Predictions of a model fitted to DFT for possibly hypothetical materials.

formula	symmetry	theory	remark	result
Ge0.875Sn0.125/Si0.8125Ge0.1875 on Si0.25Ge0.75(110)	-	ML-HSE06 + spin-orbit coupling	this method failed a lab check	conduction band offset (Si0.8125Ge0.1875 relative to Ge0.875Sn0.125) -0.08 eV
orthorhombic Li9Y3In3SiGe6	Pmm2	ML-HSE06	-	predicted band-gap energy 0.00 eV
monoclinic Cs2IF7	C2/c	ML-r²SCAN	-	electron effective mass 7.6 m0
(11-20)-oriented hexagonal Y3RhGa3Sn2 surface	P-62m	ML-r²SCAN	-	electron work function 3.67 eV
amorphous Ga69Ta31 oxide	-	ML-r2SCAN+rVV10	a learned potential made the glass	ΔE_form -2.38 eV atom⁻¹
amorphous Mo-B-Co-Si (33 at.% B, 14 at.% Co and 9 at.% Si, balance Mo)	-	ML-r²SCAN	a learned potential made the glass	volumetric mass density 8.21 g/cc
amorphous silicon boron phosphorus oxide (Si0.84B0.11P0.05O1.97)	-	ML-r2SCAN+rVV10	a learned potential made the glass	volumetric mass density 2.18 g/cc
amorphous Te-Sb-Ge (10 at.% Sb and 8 at.% Ge, balance Te)	-	ML-r2SCAN+rVV10	a learned potential made the glass	volumetric mass density 5.70 g/cc